Estimated by a model fitted to DFT

P63/mmc V2AlC(0001) on Fm-3m Cu(110)
functional: surrogate r2SCAN+rVV10
ideal work of separation: 4.15 J/m2

bcc Mo (100) on top of A15 Nb3Au (110)
functional: surrogate r2SCAN+rVV10
ideal work of separation: 4.84 J/m2

tetragonal Ta5Ge3 (101) on top of tetragonal MoO2 (100)
functional: surrogate r2SCAN+rVV10
ideal work of separation: 2.47 J/m2

tetragonal LaOF (001) on top of cubic Ge (100)
functional: surrogate r2SCAN+rVV10
ideal work of separation: 0.89 J/m2